{"formula": "AgAuTeS3", "sg": "P21/m", "case": "Au on Te's site, in the growth that favours it most", "xc": "ML-r2SCAN with HSE06 band edges", "remark": "further charges may be stable", "ΔH_f (E_F = E_VBM + E_g/2) [eV]": 0.96}
{"formula": "orthorhombic SnTe", "sg": "No. 62", "case": "Al-for-Te substitution (Al_{Te}), growth conditions giving the lowest defect formation energy", "xc": "ML-r2SCAN+rVV10 with HSE06 band edges", "remark": "further charges may be stable", "ΔH_f (E_F = E_VBM + E_g/2) [eV]": 1.90}
{"formula": "rhombohedral CuScO₂", "sg": "No. 166", "case": "F-for-O substitution (F_{O}), growth conditions giving the lowest defect formation energy", "xc": "ML-r2SCAN with HSE06 band edges", "remark": "further charges may be stable", "ΔH_f (E_F = E_VBM + E_g/2) [eV]": 2.14}
{"formula": "Au3Sn2Ge3P6", "sg": "I-43m", "case": "Au vacancy, in the growth that favours it most", "xc": "ML-r2SCAN with HSE06 band edges", "remark": "further charges may be stable", "ΔH_f (E_F = E_VBM + E_g/2) [eV]": 0.02}